Estimates from a network trained on simulations for known or invented materials (not simulated directly):

ML-DFT-HSE06 run on CuSiTe5Y10 (R-3m, #166) finished: predicted E_gap = 0.00 eV